Estimated by a model fitted to DFT

Calculations on migration of the vanadium interstitial in Y3Al5O12 (Ia-3d) (garnet, q = +2) with estimated DFT (r2SCAN) yield a migration barrier of 1.16 eV.